Machine-learning estimates, not calculations

At the ML-estimated r2SCAN level, Mn migration by the vacancy mechanism in ZnTe (F-43m) (zinc-blende, on Zn's site, paired with a vacancy of Zn, charge 0) shows a migration barrier of 1.48 eV. According to ML-predicted HSE06, the C_Al-Fe_Al complex in α-Al2O3 has a binding energy (positive if they attract) (C_Al(-3) + Fe_Al(-2) → C_Al–Fe_Al(-5)) of 0.77 eV.